Rough figures, taken from calculations and perturbed at random.

We report the approximate r²SCAN (Ansatz, on VASP's structure, k points: 4) segregation energy from the bulk for substitutional P on Si site 2 (2 Ti and 4 Si neighbors) in the film of the amorphous Ti0.50Si0.50/Si contact (sample 8) as -0.61 eV.
Here the segregation energy (from the interior of Si) for Li_i at the GaP/Si(001) heterointerface (1.69×10¹⁴ cm⁻²) is given by approximate DFT (r2SCAN) as about 0.05 eV.
As for 1L-SnSe2/1L-TeO2 (remark: this method failed a lab check: barrier for holes), the hole barrier from the lower sheet into the upper with approximate r²SCAN+rVV10 with HSE06 band edges comes out at 0.0 eV.
For the electron barrier from the lower sheet into the upper of 1L-CdCl2/1L-SnS, approximate r²SCAN+rVV10 with HSE06 band edges yields -0.4 eV.
For Vac_Nb-mediated In_Nb diffusion in Nb, the solute-vacancy binding energy (positive if they attract) expected from approximate DFT (r2SCAN) is 0.2 eV.
For H_i migration in cubic NiSi2 (Fm-3m, fluorite-type) (remark: The final single points moved r2SCAN's barrier by +0.24 eV, so it depends on the k-points, or on which electronic state a run finds), the approximate DFT (r2SCAN) migration barrier (in all three dimensions) is 0.31 eV.
We consider a Si_Ga-Vac_Ga pair in GaN, for which the approximate DFT (r2SCAN) binding energy (positive if they attract) (Si_Ga(+1) + v_Ga(-1) → Si_Ga–v_Ga(0)) is about 0.77 eV.
The value we adopt for the approximate hybrid DFT (HSE06) binding energy (positive if they attract) (between neutral defects) of a F_O-Hf_La pair in hexagonal La2O3 (remark: a level of F_O(0) may be missing; a level of Hf_La(0) may be missing) is about 0.30 eV.
Note on wide sample 3 of the a-Ti0.50(Si,Ge)0.50/Si0.5Ge0.5 contact stack with S in place of Ge in the film (site 3, coordination shell of 4 Ti and 3 Si): segregation energy from the bulk with approximate r²SCAN (VASP, unrelaxed, k points: 3) is -1.4 eV.
In this work, the metastable transition level below conduction band (0/-1) for a Ga_Mg-Ga_Mg pair in MgO at the approximate hybrid DFT (HSE06) level is about 0.7 eV.
When a C_Si-Ti_Si pair in β-Si3N4 (remark: some electrons of C_Si–Ti_Si(-4) may be the host's own; C_Si–Ti_Si(-4) may not be converged) is treated with approximate PBE0, the binding energy (positive if they attract) (C_Si(-2) + Ti_Si(-2) → C_Si–Ti_Si(-4)) is about -0.25 eV.
The approximate DFT (r2SCAN) result for the upper bound on the migration barrier (in all three dimensions) of W_i migration in rhombohedral Al2O3 (R-3c, corundum, q=+2, unpaired electrons: 2) (remark: 1 of the search's elastic bands or relaxations gave no result, which could hide a lower path) is 4.2 eV.
